A fitted model's guesses for materials that may not exist (not calculations)

Formula  Symmetry  Method  Remark  Predicted band-gap energy [eV]
dysprosium tantalum oxide DyTa3O9  P21/m  ML-HSE06  4f levels left out  4.92
Cs2InAsO4  P213  ML-HSE06  -  4.39
CaBiSe2F  Im-3m  ML-HSE06 with spin-orbit coupling  -  0.58
barium nickel palladium antimonide Ba2NiPdSb2  P-6m2  ML-HSE06  -  0.00
CaNd2S2O2  Fd-3m  ML-evGW0  4f levels left out  4.61
Y5Nb2Te5S9  Cc  ML-HSE06  -  0.17
potassium beryllium scandium selenide KBeScSe3  Fm-3m  ML-DD-r2SCANH with spin-orbit coupling  -  2.50
lithium cerium bromide Li2CeBr6  P-31m  ML-HSE06  -  2.48
SnMo2S6O2  C2/m  ML-HSE06  -  1.43
Hg2GeBi4  Pmm2  ML-HSE06  -  0.00
C10H6F4I2N2S  P-1  ML-HSE06  -  3.44
ordered La3Sn0.5Ge0.5  P4/mmm  ML-HSE06  -  0.00
rubidium tantalum fluoride Rb2TaF7  C2/c  ML-HSE06  -  7.73
BiCuPtS3  P212121  ML-DD-r2SCANH with spin-orbit coupling  -  0.90
Be3Al2Se5S  Fmm2  ML-HSE06  -  3.47
copper manganese selenide Cu3MnSe6  R3  ML-HSE06  -  0.00
Mg8Sn2Ge2RuO18  P4/mmm  ML-GW (G₀W₀@r2SCAN)  -  2.32
Na2PN2F  P-3m1  ML-HSE06  -  4.44
lead titanium oxide PbTiO3  Pnma  ML-HSE06  -  2.91
churchite-type YPO4·2H2O  -  ML-HSE06  -  7.48
Cs2Al2Si3O10·3H2O  Cc  ML-HSE06  -  6.49
lithium silver nitride Li7AgN2  Cmmm  ML-HSE06  -  0.00
KSrTiVN4  P4/nmm  ML-HSE06  -  1.49
ordered Ba0.5Ca0.5AgAs  P-3m1  ML-HSE06  -  0.44